Within ML-r2SCAN+rVV10, TiS3N6 [P21, No. 4] is found to have an estimated bandgap energy of 0.75 eV.

Within an ML model of a learned potential, melt-quenched amorphous Ge0.89Al0.11O1.94 is found to have a mass density (ρ) of 3.11 g/cm^3.

Within ML-DD-RSH-CAM with spin-orbit coupling, Cs2HgS2 [Fmm2, No. 42] is found to have an estimated bandgap energy of 4.49 eV.

NbZn7Fe3RuPt28 [I4/mmm, No. 139] was studied in ML-r2SCAN, where its E_f equals -0.41 eV per atom.